A fitted model's guesses for materials that may not exist (not calculations).

## CBr3Zn (No. 61)
ML-r2SCAN+rVV10 results
hole density of states mass: 6.5 m_e

## Ge5Bi17Te21 (No. 63)
ML-r2SCAN+rVV10 results
resistivity times mean free path along best axis: 30.6 ×10⁻¹⁶ Ω m²

## PbSe2 (I4/mcm)
ML-DFT (r2SCAN) results
widest phonon gap: 81 cm-1

## Fe4ThSb12 (No. 204), Sn at the Fe position (Sn_Fe)
ML-hybrid DFT (HSE06) results
remark: further charges may be stable
transition level below conduction band (0/-1): 0.53 eV